According to ML-r²SCAN, Sr3GeO [Pnma, #62] (at 300 K) has an isotopically pure lattice thermal conductivity of 1.92 W/(m K).
According to ML-r2SCAN+rVV10, Y6CoBr10 [P-1] (at 300 K) has an isotopically pure lattice thermal conductivity of 0.94 W/(m K).
At the ML-r²SCAN level, BeSn2O3 [Pnma] shows a mean lattice thermal conductivity with one isotope of each element at 300 K by the Boltzmann equation in r2SCAN of 3.4 W/(m K).
According to ML-r²SCAN, NaLuMg6Se8 [R-3m] (temperature: 300) has a mean lattice thermal conductivity with one isotope of each element at 300 K by the Boltzmann equation in r2SCAN of 6.2 W/(m K).
According to ML-r2SCAN+U, zinc aluminate [I41/amd, #141] (at 300 K) has an isotopically pure lattice thermal conductivity of 23.3 W/(m K).
According to ML-r²SCAN, RbSrBi [P4/nmm, #129] (temperature: 300) has a mean lattice thermal conductivity with one isotope of each element at 300 K by the Boltzmann equation in r2SCAN of 0.85 W/(m K).
At the ML-r²SCAN level, lead(II) tellurite [P21, #4] (at 300 K) shows an isotopically pure lattice thermal conductivity of 0.74 W/(m K).
At the ML-r2SCAN+rVV10 level, Mg2In6Se8S5 [Pmc21, #26] (at 300 K) shows an isotopically pure lattice thermal conductivity of 1.79 W/(m K).
According to ML-r²SCAN, Cu2FeSnSe3S [P1] (at 300 K) has an isotopically pure lattice thermal conductivity of 5.3 W/(m K).
At the ML-r²SCAN level, cadmium diphosphide [P43212, #96] (at 300 K) shows an isotopically pure lattice thermal conductivity of 8.6 W/(m K).
At the ML-r2SCAN+rVV10 level, KBe4P3 [P4/mmm, #123] (temperature: 300) shows a mean lattice thermal conductivity with one isotope of each element at 300 K by the Boltzmann equation in r2SCAN of 10.7 W/(m K).
According to ML-r²SCAN, RaLu2Se4 [Pnma, #62] (at 300 K) has an isotopically pure lattice thermal conductivity of 2.38 W/(m K).